crystalline Ru3Hf on amorphous HfO2 with 4.5 O/nm² between them; ML-r²SCAN (remark: a learned potential made the glass; this method failed a lab check); metal gate effective work function 4.43 eV
amorphous HfSiO4/crystalline MoTaN2 interface; ML-r²SCAN (remark: a learned potential made the glass; this method failed a lab check); metal gate effective work function 4.95 eV
amorphous Al2O3/crystalline W3Ir interface, interfacial oxygen 4.5 nm⁻²; ML-r²SCAN (remark: a learned potential made the glass; this method failed a lab check); metal gate effective work function 4.80 eV
amorphous SiO2/Ba3Ru interface; ML-r²SCAN (remark: a learned potential made the glass; this method failed a lab check); metal gate effective work function 2.79 eV
amorphous ZrO2/crystalline AuMo interface, interfacial oxygen 7 nm⁻²; ML-r²SCAN (remark: a learned potential made the glass; this method failed a lab check); metal gate effective work function 5.08 eV
amorphous ZrO2/crystalline Hf3Zr interface; ML-r²SCAN (remark: a learned potential made the glass; this method failed a lab check); metal gate effective work function 3.56 eV
amorphous Al2O3/largely disordered Zr3Ir interface; ML-r²SCAN (remark: a learned potential made the glass; this method failed a lab check); metal gate effective work function 3.62 eV
Ga3Zr on amorphous Al2O3; ML-r²SCAN (remark: a learned potential made the glass; this method failed a lab check); metal gate effective work function 3.99 eV
amorphous HfO2/crystalline Mo3ScN4 interface, interfacial oxygen 7 nm⁻²; ML-r²SCAN (remark: a learned potential made the glass; this method failed a lab check); metal gate effective work function 5.03 eV
amorphous ZrO2/crystalline Ti3HfN4 interface; ML-r²SCAN (remark: a learned potential made the glass; this method failed a lab check); metal gate effective work function 3.60 eV
AlIn on amorphous SiO2; ML-r²SCAN (remark: a learned potential made the glass; this method failed a lab check); metal gate effective work function 3.98 eV
amorphous Al2O3/crystalline Zn3Ni interface; ML-r²SCAN (remark: a learned potential made the glass; this method failed a lab check); metal gate effective work function 4.15 eV
amorphous HfO2/largely disordered CrHf interface; ML-r²SCAN (remark: a learned potential made the glass; this method failed a lab check); metal gate effective work function 3.56 eV
amorphous HfO2/crystalline Hf3NbC4 interface; ML-r²SCAN (remark: a learned potential made the glass; this method failed a lab check); metal gate effective work function 4.18 eV
amorphous HfO2/Sc3Si interface, interfacial oxygen 7 nm⁻²; ML-r²SCAN (remark: a learned potential made the glass; this method failed a lab check); metal gate effective work function 3.34 eV
amorphous ZrO2/crystalline PtC interface; ML-r²SCAN (remark: a learned potential made the glass; this method failed a lab check); metal gate effective work function 4.56 eV
crystalline CoAlN2 on amorphous ZrO2; ML-r²SCAN (remark: a learned potential made the glass; this method failed a lab check); metal gate effective work function 3.98 eV
amorphous Al2O3/Bi3Ni interface; ML-r²SCAN (remark: a learned potential made the glass; this method failed a lab check); metal gate effective work function 4.34 eV
amorphous ZrO2/La3Ti interface, interfacial oxygen 2 nm⁻²; ML-r²SCAN (remark: a learned potential made the glass; this method failed a lab check); metal gate effective work function 3.51 eV
amorphous Al2O3/Ru3Zr interface; ML-r²SCAN (remark: a learned potential made the glass; this method failed a lab check); metal gate effective work function 4.17 eV
amorphous ZrO2/AlOs interface; ML-r²SCAN (remark: a learned potential made the glass; this method failed a lab check); metal gate effective work function 3.88 eV
amorphous SiO2/Ta3Ba interface; ML-r²SCAN (remark: a learned potential made the glass; this method failed a lab check); metal gate effective work function 2.87 eV
Fe3Ir on amorphous Al2O3; ML-r²SCAN (remark: a learned potential made the glass; this method failed a lab check); metal gate effective work function 4.57 eV
amorphous ZrO2/Fe3Ir interface; ML-r²SCAN (remark: a learned potential made the glass; this method failed a lab check); metal gate effective work function 4.44 eV